Machine-learning estimates, not calculations

ML-estimated HSE06 gives the nearest-neighbour configuration of Sr occupying one Zr site and the Ta_Zr substitutional defect in monoclinic ZrO2 (remark: shallow levels aren't counted) a +1/-1 thermodynamic level below the CBM of 4.12 eV.
ML-predicted HSE06 gives Mg on Al's site next to Nb on Al's site in w-AlN (remark: shallow levels aren't counted) a 0/-1 transition level relative to the CBM (downward) of 1.19 eV.
estimated HSE06 predicts that C on O's site next to O on Al's site in α-Al2O3 (R-3c) (remark: shallow levels aren't counted) has a E_C − ε(0/-1) of 3.86 eV.
ML-predicted HSE06 predicts that a complex of nickel substituting for hafnium and phosphorus in place of one oxygen atom in baddeleyite-type HfO2 (remark: shallow levels aren't counted) has a transition level below conduction band (+1/-1) of 2.53 eV.
ML-HSE06 predicts that Cd on Zn's site next to a vacancy of Zn in zinc-blende ZnSe (remark: shallow levels aren't counted) has a transition level below conduction band (+1/0) of 2.37 eV.
estimated HSE06 predicts that P on the Si site beside As in place of one C atom in 4H-SiC (remark: shallow levels aren't counted) has a +2/0 transition level relative to the CBM (downward) of 0.59 eV.
ML-estimated HSE06 gives Al substituting for Si and F occupying one N site on neighbouring sites in sinoite (Si2N2O) (remark: shallow levels aren't counted) an energy of the +1/-1 transition below the conduction band bottom of 2.79 eV.
surrogate HSE06 predicts that the nearest-neighbour configuration of C substituting for S and one Ca atom in place of a host Mo atom in bulk 2H-MoS2 (remark: shallow levels aren't counted) has a -1/-2 level below the conduction band minimum of 0.45 eV.
ML-HSE06 predicts that Ga at an O site paired with Sn substituting for Y in C-type Y2O3 (remark: shallow levels aren't counted) has a transition level below conduction band (+2/+1) of 2.87 eV.
surrogate HSE06 predicts that C in place of one Si atom paired with interstitial Mn in silicon (remark: shallow levels aren't counted) has a +2/+1 transition level relative to the CBM (downward) of 0.89 eV.
ML-estimated HSE06 gives the Ga-on-N substitution with the P-on-Si substitution as its nearest neighbour in β-Si3N4 (P63/m) (remark: shallow levels aren't counted) a transition level below conduction band (-1/-2) of 1.36 eV.